A fitted model's guesses for materials that may not exist (not calculations).

With ML-r2SCAN+rVV10, we obtain for a-Si24As27Se49 (remark: a learned potential made the glass) a ρ of 3.65 g/cm3.

Calculations on Mg on Li's site in LiMg2PdH7 in P63/mmc with ML-r2SCAN with HSE06 band edges (remark: further charges may be stable) yield a charge-state transition level (+/0) referenced to the VBM of 2.65 eV.